Estimated by a model fitted to DFT

## hexagonal La$_2$O$_3$ in No. 164, Si substitutional on La paired with a Mo substitutional on La
ML-estimated HSE results
binding energy (positive if they attract) (between neutral defects): 0.91 eV